Machine-learning estimates, not calculations

{"compound": "tetragonal InGaP2(001) [zincblende (100)]/cubic BaSnO3(100)", "method": "estimated r2SCAN+rVV10", "work of separation [J/m²]": 1.57}
{"compound": "tetragonal FeNi(001)/cubic GaN(110)", "method": "estimated r2SCAN+rVV10", "remark": "this method failed a lab check: work of separation", "work of separation [J/m²]": 2.79}
{"compound": "cubic Pd(110)/rhombohedral Y6WO12(11-20)", "method": "estimated r2SCAN+rVV10", "remark": "this method failed a lab check: work of separation", "work of separation [J/m²]": 1.36}
{"compound": "F-43m InSb(110) on Fm-3m CoO(100)", "method": "estimated r2SCAN+rVV10", "work of separation [J/m²]": 0.6}
{"compound": "cubic Ac(111)/cubic AlAs(110)", "method": "estimated r2SCAN+rVV10", "remark": "this method failed a lab check: work of separation", "work of separation [J/m²]": 1.55}
{"compound": "hexagonal CoSn(0001)/rhombohedral MnTiO3(0001)", "method": "estimated r2SCAN+rVV10", "remark": "this method failed a lab check: work of separation", "work of separation [J/m²]": 1.54}
{"compound": "cubic HoS(100)/cubic Au(100)", "method": "estimated r2SCAN+rVV10", "work of separation [J/m²]": 2.01}
{"compound": "rhombohedral HgIn(11-20)/hexagonal Sc2O2S(0001)", "method": "estimated r2SCAN+rVV10", "remark": "this method failed a lab check: work of separation", "work of separation [J/m²]": 0.49}
{"compound": "R-3c Ti2O3(11-20) on Fdd2 Y3Ge5(010)", "method": "estimated r2SCAN+rVV10", "work of separation [J/m²]": 1.3}
{"compound": "cubic Rh(111)/rhombohedral Bi2Se3(0001)", "method": "estimated r2SCAN+rVV10", "remark": "this method failed a lab check: work of separation", "work of separation [J/m²]": 1.49}
{"compound": "orthorhombic W2C(101)/tetragonal Hf3Si2(100)", "method": "estimated r2SCAN+rVV10", "work of separation [J/m²]": 4.84}
{"compound": "Pm-3m NdCd(100) on P-3m1 AgScSe2(10-14)", "method": "estimated r2SCAN+rVV10", "remark": "this method failed a lab check: work of separation", "work of separation [J/m²]": 2.07}
{"compound": "cubic Al(100)/cubic Ar(100)", "method": "estimated r2SCAN+rVV10", "remark": "this method failed a lab check: work of separation", "work of separation [J/m²]": 0.16}
{"compound": "cubic Ti3AlC(100)/cubic RuAl(100)", "method": "estimated r2SCAN+rVV10", "work of separation [J/m²]": 7.25}
{"compound": "cubic Au(100)/tetragonal TeO2(100)", "method": "estimated r2SCAN+rVV10", "remark": "this method failed a lab check: work of separation", "work of separation [J/m²]": 0.52}
{"compound": "Pnma CoB(001) on I-42d MgSiAs2(100)", "method": "estimated r2SCAN+rVV10", "remark": "this method failed a lab check: work of separation", "work of separation [J/m²]": 2.51}
{"compound": "monoclinic ZrTe3(001)/cubic BaSnO3(100)", "method": "estimated r2SCAN+rVV10", "remark": "this method failed a lab check: work of separation", "work of separation [J/m²]": 0.47}
{"compound": "F-43m NiMnSb(110) on Pca21 ZrO2(110)", "method": "estimated r2SCAN+rVV10", "remark": "this method failed a lab check: work of separation", "work of separation [J/m²]": 1.62}
{"compound": "hexagonal RhTe(10-10)/hexagonal Pm(0001)", "method": "estimated r2SCAN+rVV10", "work of separation [J/m²]": 2.55}
{"compound": "cubic TiRu(100)/trigonal Ta2C(01-11)", "method": "estimated r2SCAN+rVV10", "work of separation [J/m²]": 4.36}
{"compound": "cubic NdN(100)/cubic Cu3NbSe4(100)", "method": "estimated r2SCAN+rVV10", "work of separation [J/m²]": 1.22}
{"compound": "Fm-3m Al(100) on Pnma PrScO3(100)", "method": "estimated r2SCAN+rVV10", "remark": "this method failed a lab check: work of separation", "work of separation [J/m²]": 1.39}
{"compound": "cubic SrMg(110)/hexagonal NdGa2(10-11)", "method": "estimated r2SCAN+rVV10", "work of separation [J/m²]": 1.62}
{"compound": "P63/mmc MoS2(0001) on P63/mmc YSF(0001)", "method": "estimated r2SCAN+rVV10", "work of separation [J/m²]": 0.21}
{"compound": "cubic Pb(100)/hexagonal Nb5N6(0001)", "method": "estimated r2SCAN+rVV10", "work of separation [J/m²]": 1.62}
{"compound": "Al(111) coating on N-terminated TaN(11−21) (ε-TaN type)", "method": "estimated r2SCAN+rVV10", "remark": "this method has passed no lab check, and failed one on pairs that react", "work of separation [J/m²]": 2.41}
{"compound": "orthorhombic NiB(010)/orthorhombic Nb3B4(101)", "method": "estimated r2SCAN+rVV10", "work of separation [J/m²]": 3.71}
{"compound": "tetragonal Sr4P2O(001)/orthorhombic Si2CN4(100)", "method": "estimated r2SCAN+rVV10", "work of separation [J/m²]": 1.15}
{"compound": "R-3m RbHoSe2(0001) on Fm-3m Ar(100)", "method": "estimated r2SCAN+rVV10", "work of separation [J/m²]": 0.07}
{"compound": "cubic TiN(100)/cubic Ti3AlN(110)", "method": "estimated r2SCAN+rVV10", "work of separation [J/m²]": 3.63}
{"compound": "orthorhombic Ti3B4(001)/cubic TiRu(110)", "method": "estimated r2SCAN+rVV10", "work of separation [J/m²]": 3.75}
{"compound": "hexagonal Pt2Si3(10-10)/cubic Ca(100)", "method": "estimated r2SCAN+rVV10", "work of separation [J/m²]": 2.57}